A fitted model's guesses for possibly hypothetical materials:

When O6PaTlW in P2_1/m, No. 11 is calculated with ML-r²SCAN, the electron effective mass is 5 m_0.
When Na3EuU3B4As3O25 in P-1 is calculated with ML-r²SCAN, the clamped-ion permittivity ε_∞ computed with the r2SCAN functional is 3.5.
We ran ML-HSE06 + SOC on InAs0.9375Sb0.0625/Al0.75Ga0.25Sb on InP(001) (remark: this method failed a lab check) and found that its valence band discontinuity ΔE_v (positive if higher in InAs0.9375Sb0.0625) is -0.3 eV.
We ran ML-r²SCAN on Ag2Sc3Zr in P4/mmm, No. 123 and found that its estimated band-gap energy is 0.0 eV.
When Mn3N6O2Ta in C2/m, No. 12 is calculated with ML-r²SCAN, the formation energy per atom is -0.8 eV per atom.
When Sr4SiH3S2F5 in I4/mmm (at 300 K) is calculated with ML-r²SCAN, the isotopically pure κ_ph is 3 W/mK.
When β-Al0.25In0.25Ga1.5O3/β-(AlxGa1−x)2O3 (x = 0.75), strained to β-Ga2O3 (010) is calculated with an ML model of a dielectric-dependent hybrid + SOC (remark: this method failed a lab check), the conduction band discontinuity ΔE_c (positive if higher in β-Al1.5Ga0.5O3) is 1.5 eV.
When AlN/In0.1875Al0.5Ga0.3125N on AlN(0001) is calculated with ML-HSE06 + SOC (remark: this method failed a lab check), the valence band discontinuity ΔE_v (positive if higher in AlN) is -0.7 eV.
We ran ML-r²SCAN on AuK2LiO4 in Amm2, No. 38 and found that its effective mass of a hole (m*_h) is 4 m_0.
When amorphous Si74Sc26 oxide is calculated with an ML model of a learned potential, the ρ is 2.5 g/cm^3.
We ran ML-r2SCAN+rVV10 on GeOSrTe in Pnma, No. 62 (remark: without LO-TO splitting) and found that its highest Γ-point phonon frequency is 674 1/cm.
We ran ML-HSE06 + SOC on Si/In0.4375Ga0.5625As0.0625P0.9375, strained to Ge (110) (remark: this method failed a lab check) and found that its valence band discontinuity ΔE_v (positive if higher in Si) is 0.3 eV.
When orthorhombic ScAlO3(100) on a rhombohedral KLuS2(10-14) substrate is calculated with ML-r2SCAN+rVV10 with HSE06 band edges, the valence band discontinuity ΔE_v (positive if higher in ScAlO3) is -2.3 eV.
We ran ML-r2SCAN+rVV10 on glassy (ZrO2)0.92(SnO2)0.08 (remark: a learned potential made the glass) and found that its Young's modulus is 139 GPa.
When amorphous Si52Ga36Mg6W6 oxide is calculated with ML-r2SCAN+rVV10 (remark: a learned potential made the glass), the ρ is 3.4 g/cm^3.
When MnNb8 in C2/m, No. 12 is calculated with ML-r²SCAN, the G-modulus is 33 GPa.
When TaIrPtZn in Cm is calculated with ML-r²SCAN, the formation energy per atom is -0.6 eV per atom.
When migration of the Sr vacancy in OSnSr3 in P6_3/mmc, No. 194 (ion charge: 2, path: the easiest) is calculated with ML-HSE06 on a learned potential's paths, the migration barrier is 0.6 eV.
We ran ML-r²SCAN on O4SeZr in P2_12_12_1, No. 19 and found that its high-frequency dielectric constant is 3.7.
We ran ML-r2SCAN+U and HSE06 on CuAl3O5 in Pmn21 and found that its high-frequency dielectric constant is 3.3.
We ran ML-r2SCAN with HSE06's shift on glassy Ti0.94Al0.06O1.29N0.453 (remark: a learned potential made the glass; this method failed a lab check) and found that its estimated Tauc gap is 3.2 eV.
We ran ML-r2SCAN with hybrid band edges on the Mg0.6Ti0.4O1.4/Si insulator-semiconductor interface (remark: a learned potential made the glass; this method failed a lab check) and found that its electron barrier height is 0.9 eV.
When Li incorporated on the Zn sublattice in OZn in P6_3mc, No. 186 (in the growth limit that most favours this defect) is calculated with ML-r2SCAN with HSE06 band edges (remark: further charges may be stable), the defect formation energy with E_F halfway between the VBM and CBM is 0.8 eV.
We ran ML-r²SCAN on Fe2CoNi3As3 in Fmmm and found that its formation energy per atom is -0.1 eV per atom.
We ran ML-r²SCAN on ZnBeSe2 in I-42d and found that its G-modulus is 41 GPa.
When β-AlInxGa1−xO3 (x = 0.25)/β-(AlxGa1−x)2O3 (x = 0.75), strained to β-Al0.75Ga1.25O3 (010) is calculated with an ML model of a dielectric-dependent hybrid + SOC (remark: this method failed a lab check), the valence band discontinuity ΔE_v (positive if higher in β-AlIn0.25Ga0.75O3) is 0.1 eV.
We ran ML-r²SCAN on the Si(111)/CaAu5 interface and found that its areal energy density of the interface is 0.2 J m⁻².
We ran ML-r2SCAN+rVV10 on the cubic La(111)/hexagonal CuAlO2(10-10) interface (remark: this method failed a lab check) and found that its W_sep is 1.7 J m⁻².
We ran ML-r2SCAN with HSE06 band edges on the diamond(110)/MoPt2Si3 interface (remark: this method failed a lab check) and found that its Schottky barrier height for electrons is 4.4 eV.
When a NiTa electrode on Al2O3, with 2 interfacial O atoms per nm² is calculated with ML-r²SCAN (remark: a learned potential made the glass), the W_sep (unrelaxed) is 2.5 J m⁻².
When SSb4Tl2 in P-3m1, No. 164 is calculated with ML-r2SCAN+rVV10, the formation energy per atom is -0.1 eV per atom.
When a two-layer Sr2CuO2Br2 slab is calculated with ML-r2SCAN+rVV10 (remark: this method failed a lab check), the work of separation W_sep is 0.30 J m⁻².